Neural-network predictions for materials that may not exist:

## Be4P2Te [#119]
ML-r2SCAN+rVV10 results
E_f: -0.3 eV per atom

## AlGaYLa [#38]
ML-DFT (r2SCAN) results
E_f: -0.6 eV per atom

## Co2Si(100) (Pnma)/AlGaAs2(112) (P-4m2) [zincblende (110)] stack
ML-r2SCAN+rVV10 with HSE06 band edges results
remark: this method failed a lab check
n-type Schottky barrier: 1.0 eV

## ScCaSiB2C16 [#115]
ML-DFT (r2SCAN) results
bulk modulus B_0: 150 GPa

## Ge2Ac3O8 [Cmce]
ML-hybrid DFT (HSE06) results
predicted electronic band gap: 0.1 eV

## amorphous Si76Sr24 oxynitride with 5% N
ML-r2SCAN+rVV10 results
remark: a learned potential made the glass
mass density (ρ): 2.9 g/cc

## (001)-oriented SeTe2Sb surface [#12]
ML-RPBE results
DFT-RPBE OH adsorption energy: 0.9 eV

## BaRh6Si4 [Cm]
ML-r2SCAN, quasi-harmonic to first order results
mean linear thermal expansion coefficient at room temperature from r2SCAN: 8 ×10⁻⁶ K⁻¹

## Pd5Cd15O24 [#5]
ML-DFT (r2SCAN) results
electron band mass: 1.2 m_e

## SiC [P63mc], In on C's site
an ML model of the study of a defect (r2SCAN, against HSE06's band edges) results
remark: further charges may be stable
defect formation energy (DFE) with E_F at the center of the band gap, under defect-favoring growth conditions: 7.8 eV

## BFe3N4 [P-43m], interstitial Fe
ML-r2SCAN with HSE06 band edges results
remark: further charges may be stable
(0/+1) thermodynamic transition level above the valence band edge: 1.8 eV

## (201)-oriented Zn2Cu3Bi surface [#65]
ML-DFT (r2SCAN) results
work function φ: 4.3 eV

## Ir9Ni5CaSr3 [#6]
ML-DFT (r2SCAN) results
E_f: -0.2 eV per atom

## In3AgSr2 [#10]
ML-DFT (r2SCAN) results
ħω_p: 4.0 eV

## K3SbSe3 [#198]
ML-DFT (r2SCAN) results
optical dielectric constant calculated with r2SCAN: 4.2

## largely disordered In3Mn/amorphous ZrO2 interface, with 2 O/nm² at the interface
ML-DFT (r2SCAN) results
remark: a learned potential made the glass
rigid work of separation: 1.6 J m-2

## GaSb–AlAs0.25Sb0.75 heterointerface, strained to InP (001)
ML-HSE06+SOC results
remark: this method failed a lab check
conduction-band offset (second layer minus the first layer): -0.1 eV

## Ag3RhCa2 [#166]
ML-DFT (r2SCAN) results
bulk modulus B_0: 77 GPa

## ZnIn2Se4(001) (I-4)/BiAlO3(11-20) (R3c)
ML-r2SCAN+rVV10 with HSE06 band edges results
valence-band offset (film minus the substrate): 1.6 eV

## Sc(0001) on an InTaO4(−111) (wolframite type) substrate
ML-r2SCAN+rVV10 results
remark: this method failed a lab check
W_sep: 3.8 J m-2

## La4C2YF2 [P63/mmc]
ML-DFT (r2SCAN) results
E_f: -1.4 eV per atom

## RhCdAl2Y3S10 [#8]
ML-r2SCAN+rVV10 results
Tr(κ_L)/3 of the isotopically pure material at room temperature (BTE, r2SCAN functional): 1.6 W/m·K

## Ta3Cs2IO12 [#212], neutral O vacancy, O-rich
ML-DFT (r2SCAN) results
E_f: 2.1 eV

## Sc5GaO9 [P-1], interstitial H, in the growth that favours it most
ML-r2SCAN with HSE06 band edges results
remark: further charges may be stable
energy of defect formation with the Fermi level at the gap centre: 0.9 eV